# Neural-network predictions for materials that may not exist (not first-principles results)

With ML-r²SCAN+rVV10 with HSE06 band edges, we obtain for titanium (101̄1)/6H silicon carbide (0001)B (remark: this method failed a lab check) a barrier height ΦBn of 0.6 eV.